Approximate values: calculated results with some random noise added.

Result for F-43m CdSe(110) on P42/mnm MgF2(110), approximate r2SCAN+rVV10 level, ideal work of separation: 0.02 J/m².
Evaluating the ideal work of separation for Au(111) in contact with HfSiO₄(101) (zircon structure) (remark: this method failed a lab check: a work of adhesion's change between two substrates) with approximate r2SCAN+rVV10 gives 0.9 J/m².
Evaluating the ideal work of separation for the hexagonal AuSn(10-11)/cubic CoSi(100) interface with approximate r2SCAN+rVV10 gives 2.09 J/m².
According to approximate r2SCAN+rVV10, the ideal work of separation for Os(0001) in contact with RuO₂(100) (rutile structure) equals 2.8 J/m².
Approximate r2SCAN+rVV10 ideal work of separation for the cubic ZnSe(100)/B3 AlSb(110) interface: about 1.19 J/m².
The approximate r2SCAN+rVV10 data give the ideal work of separation for the tetragonal ZrS(001)/hexagonal TaB₂(10-12) interface as about 2.10 J/m².
Approximate r2SCAN+rVV10 puts the ideal work of separation for Pm-3m BaMoO3(110) on P-3m1 Ta2C(01-11) at 2.5 J/m².
